# Properties predicted by machine learning

formula, symmetry, theory, ZPVE [meV/atom]
SnBi2Te4Se, #160, ML-r2SCAN+rVV10, 16.2